Surrogate-model predictions

We ran ML-HSE06 on the N-on-Si substitution and F at an interstitial site on neighbouring sites in 4H-SiC and found that its binding energy in the neutral charge state is 3.54 eV.
When the 0 state of Ar_i in Hf0.5Zr0.5O2 in hafnia's polar orthorhombic form, with Hf and Zr in alternate (001) planes is calculated with ML-estimated r2SCAN, the migration barrier is 1.54 eV.
When a fluorine interstitial beside a Nb_Ga substitution in wurtzite GaN is calculated with ML-HSE06, the association energy for Nb_Ga(+1) + F_i(-1) → Nb_Ga–F_i(0) is 1 eV.
When aluminum on the zirconium site paired with tin replacing a zirconium atom in monoclinic ZrO2 is calculated with surrogate HSE06 (remark: shallow levels aren't counted), the ε(+1/0) referenced to the valence band edge is 0.67 eV.
We ran ML-HSE06 on the Li interstitial directly beside an empty Si lattice site in β-Si3N4 and found that its association energy for v_Si(-4) + Li_i(+1) → v_Si–Li_i(-3) is 5.13 eV.
We ran ML-HSE06 on phosphorus at a hafnium site paired with a vacancy on the oxygen site in monoclinic HfO2 (space group P21/c) and found that its binding energy (attraction positive) for P_Hf(+1) + v_O(+2) → P_Hf–v_O(+3) is 0.63 eV.
When Cd in place of one Al atom paired with a Zn atom occupying an Al site in α-Al2O3 is calculated with surrogate HSE06, the complex binding energy with E_F at the conduction band's bottom is -0.45 eV.
When Zn substituting Ti and migrating via a Ti vacancy with charge -6 in rutile TiO2 is calculated with ML-HSE06, the energy barrier for diffusion (excluding formation) is 1.54 eV.